compound	symmetry	case	functional	remark	result
ZnS	No. 216	Zn vacancy hopping, ion charge: 2, path: the easiest	ML-r²SCAN on a learned potential's paths	-	migration barrier 1.24 eV
K2ZnSiTe4	I-42m	temperature: 300	ML-r²SCAN+rVV10	-	mean lattice thermal conductivity with one isotope of each element at 300 K by the Boltzmann equation in r2SCAN 1.40 W/(m K)
amorphous Ti0.8Al0.2O1.9 on monolayer WS2	-	-	ML-r²SCAN with hybrid band edges	a learned potential made the glass; this method failed a lab check	electron barrier 0.18 eV
amorphous ZnO–In2O3–WO3 (58 mol% ZnO, 23.5 mol% In2O3, 18.5 mol% WO3)	-	-	ML-r2SCAN	a learned potential made the glass	static dielectric constant 16.2